| formula | symmetry | system | theory | remark | midgap formation energy [eV] |
|---|---|---|---|---|---|
| LiAlSe2 (lithium aluminum selenide) | I-42d, No. 122 | selenium self-interstitial (Se_i), at the defect's most favorable μ limit | ML-r2SCAN with HSE06 band edges | further charges may be stable | 1.52 |